Estimates, from a fitted model

ML-estimated energy gap [eV]:
I4/mmm HgLiCsS2: 2.59
RbSm0.94Nd0.06GeSe4: 2.19
AgGa0.09In0.91Se2: 1.34
ScEuPO0.06Se3.94: 1.47
Be2AgLaS4: 2.70
Ho3PrSe6: 1.53
InLi5Se4: 2.90
AlZn2NaTe4: 2.28
GaCrYb2O6: 2.82
La2SrTe5O14: 3.83
Ag10Zn2Sb4S13: 1.85
P-3c1 Sr0.24Mn3.76Ta2O9: 3.41
Cu7GeSe5Br: 1.32
NiZr6H4Br3N9: 2.39
Fddd NaCeCr4S8: 0.97
Na2ZnGe1.94Si0.06S6: 3.04
GaP0.5Sb0.5: 1.46
FeYBa2O5: 2.48
Ga1.7Cu0.21S2.79: 2.58
Bi6Pb5S14: 0.84
HfRb2O4Br2: 4.08
CuIn0.9Cd0.1Te2: 1.02
In0.752Sc1.128Bi0.112S3: 1.83
CdCaBaSb2: 0.77
Ag3Li2PSeO4: 2.38
Sc0.21Al1.79O3: 7.52
Ce3Lu2B3O27Cl6: 3.64
Lu0.41Dy0.59VO4: 3.63
Fm-3m PbS0.52Se0.48: 0.29
KSe1.84H3S0.16O6: 4.91
W3Zn3Sr4O16: 3.63
BaMg0.08Hg0.92GeSe4: 2.37